ML estimates (not simulated directly)

tetragonal zirconium aluminum carbide ZrAl4C4 (space group I4/m)
functional: ML-r2SCAN
spacing of the two lowest CBs: 1.0 eV

tetragonal Mg5CBi2 (space group I-4m2)
functional: ML-r2SCAN
fraction of daylight transmitted by a 10-nm-thick film: 23 %

tetragonal VPd6Ag intermetallic (space group P4/mmm)
functional: ML-r2SCAN
smallest intraband plasma frequency: 2.9 eV

Co13Ge2 (space group C2/m)
functional: ML-r2SCAN
FM stabilisation energy against the most favourable competing order: 77 meV per magnetic atom

Ba2C (space group P-3m1)
functional: ML-r²SCAN+rVV10
bulk modulus (K): 14 GPa

tetragonal Ru4PtGa5 intermetallic (space group P4/mmm)
functional: ML-r2SCAN
stiffness matrix element C11: 326 GPa

trigonal BaIrTeO6 (space group P312)
functional: ML-HSE06
electronic polarizability αe: 16 Å³ per formula unit

orthorhombic aluminum telluride AlTe5 (space group Cmcm)
functional: ML-HSE06
predicted electronic band gap Eg with SOC included: 0.0 eV